Neural-network predictions for real and hypothetical materials (not calculations).

Calculations on cubic CoGaVTi (F-43m) with ML-r²SCAN yield a 633 nm reflectance of 56 %.

With ML-r²SCAN, we obtain for monoclinic Ti2Hf3P3 (C2/m) a 633 nm reflectance of 53 %.